Approximate values from a learned model

ML-r²SCAN run on tetragonal CaCeO₂Te [I4mm], pair of Ce_Ca and Ca_Ce antisite defects, charge: 0 finished: formation energy of a close antisite pair = 0.37 eV
ML-r²SCAN run on cubic MgAu₃ [Pm3̄m], pair of Au_Mg and Mg_Au antisite defects, charge: 0 finished: formation energy of a close antisite pair = 0.92 eV